Surrogate-model predictions

Formula & Theory & Remark & Work per unit area to separate the interface into two free surfaces [J/m2] \\
\hline
tetragonal CoGa$_{3}$(001) grown on cubic Pd$_{3}$Sn(100) & ML-estimated r²SCAN+rVV10 & - & 3.93 \\
rhombohedral B$_{13}$C$_{2}$(0001) grown on C15 YPt$_{2}$(111) & ML-estimated r²SCAN+rVV10 & - & 5.08 \\
P4/mmm TiAl(101) on Fm-3m Ba2MgWO6(110) & ML-estimated r²SCAN+rVV10 & this method failed a lab check: work of separation & 1.7 \\
I4/mcm Nb5Si3(110) on P63/mcm Zr5Al3C(10-10) & ML-estimated r²SCAN+rVV10 & - & 3.48 \\